These calculated values have been blurred a little, so none is exact

crystal; space group; case; functional; remark; result
4H-SiC; P63mc; Si on C's site next to vanadium (V, which isn't a vacancy) on Si's site; approximate hybrid DFT (HSE06); -; Eb for (Si_C-vanadium_Si)• from Si_C× + vanadium_Si• (energy cost of separating the pair) 0.59 eV
Ag; Fm-3m; W migration by the vacancy mechanism, fcc, on Ag's site, paired with a vacancy of Ag; approximate DFT (r2SCAN); The lowest form has the vacancy as far from the guest as the definition allows, so they may repel, and be kept together only by the definition; E_mig for 3D diffusion 1.02 eV